Estimates for ideal, clean interfaces

ML-r2SCAN+rVV10 run on Sr(0001)/Cs2O(0001) interface (remark: this method failed a lab check: work of separation) finished: ideal work of separation (W_sep) = 0.22 J/m^2
ML-r2SCAN+rVV10 run on Nb2B3(010)/Nb3B2(100) interface finished: ideal work of separation (W_sep) = 5.02 J/m^2
ML-r2SCAN+rVV10 run on VRh3(100)/CaP(10-10) interface (remark: this method failed a lab check: work of separation) finished: ideal work of separation (W_sep) = 3.01 J/m^2
ML-r2SCAN+rVV10 run on Ca2SnO4(101)/CaZrO3(100) interface finished: ideal work of separation (W_sep) = 1.38 J/m^2
ML-r2SCAN+rVV10 run on SrGa4(103)/SrMg2As2(10-11) interface (remark: this method failed a lab check: work of separation) finished: ideal work of separation (W_sep) = 1.04 J/m^2
ML-r2SCAN+rVV10 run on Pm-3m ThRh3(111) on P4/mmm Sr2Nb5O9(001) finished: ideal work of separation (W_sep) = 1.88 J/m^2
ML-r2SCAN+rVV10 run on Pm-3m YAg(110) on P63mc ZnO(11-20) (remark: this method failed a lab check: work of separation) finished: ideal work of separation (W_sep) = 2.4 J/m^2
ML-r2SCAN+rVV10 run on I-43m Li3NbO4(100) on Ibam SiSe2(010) finished: ideal work of separation (W_sep) = 0.28 J/m^2
ML-r2SCAN+rVV10 run on Mo(110)/LaNbO4(22-1) interface (remark: this method failed a lab check: work of separation) finished: ideal work of separation (W_sep) = 1.61 J/m^2
ML-r2SCAN+rVV10 run on CaMoO4(101)/Ca2ZnN2(110) interface finished: ideal work of separation (W_sep) = 1.12 J/m^2
ML-r2SCAN+rVV10 run on ScB2(0001)/NaHF2(01-12) interface (remark: this method failed a lab check: work of separation) finished: ideal work of separation (W_sep) = 1.36 J/m^2
ML-r2SCAN+rVV10 run on Hf3Ge2(100)/RbDyO2(10-14) interface (remark: this method failed a lab check: work of separation) finished: ideal work of separation (W_sep) = 1.73 J/m^2
ML-r2SCAN+rVV10 run on P63/mmc ZrNi3(10-10) on Pnma Cr3C(010) finished: ideal work of separation (W_sep) = 5.53 J/m^2
ML-r2SCAN+rVV10 run on Mo2N(101)/SrIn2O4(101) interface (remark: this method failed a lab check: work of separation) finished: ideal work of separation (W_sep) = 2.43 J/m^2
ML-r2SCAN+rVV10 run on InTaO4(010)/RhF3(01-12) interface finished: ideal work of separation (W_sep) = 1.62 J/m^2
ML-r2SCAN+rVV10 run on SrAg5(10-10)/MgB4(001) interface (remark: this method failed a lab check: work of separation) finished: ideal work of separation (W_sep) = 2.71 J/m^2
ML-r2SCAN+rVV10 run on rutile-structured OsO2(110) with a Rh(111) overlayer (remark: this method has passed no lab check, and failed one on pairs that react) finished: separation work = 2.33 J/m^2
ML-r2SCAN+rVV10 run on TmMg(110)/GdAlO3(100) interface (remark: this method failed a lab check: work of separation) finished: ideal work of separation (W_sep) = 2.08 J/m^2
ML-r2SCAN+rVV10 run on WC(10-10)/YbPd(110) interface finished: ideal work of separation (W_sep) = 2.99 J/m^2
ML-r2SCAN+rVV10 run on Fm-3m Li2Te(111) on R-3c Al2O3(0001) finished: ideal work of separation (W_sep) = 1.79 J/m^2
ML-r2SCAN+rVV10 run on Ag(111)/YGe3(021) interface finished: ideal work of separation (W_sep) = 1.71 J/m^2
ML-r2SCAN+rVV10 run on MnPt(110)/YMg(100) interface finished: ideal work of separation (W_sep) = 3.35 J/m^2
ML-r2SCAN+rVV10 run on MgSe(100)/cubic GeTe(100) interface finished: ideal work of separation (W_sep) = 0.28 J/m^2
ML-r2SCAN+rVV10 run on SnO2(110)/NaBr(100) interface finished: ideal work of separation (W_sep) = 0.62 J/m^2